Machine-learning estimates for real and hypothetical materials.

Formula	Symmetry	System	Functional	Remark	Result
Hf2 N2 O4 Sm1 Tl1	R3m	-	ML-DFT-r2SCAN	-	highest longitudinal piezoelectric constant e 0.96 C/m2
As3 I1 O12 Pb5	P6_3/m	-	ML-DFT-HSE06	-	linear birefringence 0.034
O4 Rb4 Ru1	I4/m	-	ML-r2SCAN+rVV10	-	net magnetic moment μ 0.000 μ_B/atom
SrBi2CuO5	Pnma	-	ML-DFT-r2SCAN	-	elastic modulus (E) 68 GPa
Ca4As7P	P4mm	-	ML-DFT-r2SCAN	-	interband imaginary permittivity ε″ at 1.5 eV 8.8
Ge1 Nb1 Sr1 Zn2	I4mm	-	ML-DFT-r2SCAN	-	atomic volume 20.7 A^3/atom
MgZnIn6N2	Cmm2	-	ML-DFT-r2SCAN	-	interband imaginary permittivity ε″ at 0.75 eV 54
ZrTa3Rh2	Fmm2	-	ML-DFT-r2SCAN	-	interband imaginary permittivity ε″ at 1.5 eV 36.8
TiCr3Ir12	P4/mmm	-	ML-DFT-r2SCAN	-	E_coh 6.63 eV per atom
Al4Sb3As	P-43m	C on As's site, in the growth that favours it most	ML-r2SCAN+rVV10 with HSE06 band edges	further charges may be stable	defect formation energy of the 0 charge state for E_F at the valence band edge 2.06 eV
F6 Mn1 V1	P-1	-	ML-r2SCAN+U	-	κ_L,min 0.815 W m⁻¹ K⁻¹
Co5 P3 Y1	C2/m	-	ML-DFT-r2SCAN	-	interband imaginary permittivity ε″ at 1.25 eV 31.4